# Estimates from a network trained on simulations for possibly hypothetical materials (not first-principles results)

Calculations on ZnPt$_3$O$_4$ (Cmmm) with ML-r2SCAN yield a shear modulus of 45.1 GPa. With ML-r²SCAN+D4, we obtain for GaAlSP (P63mc) a shear modulus of 25.5 GPa.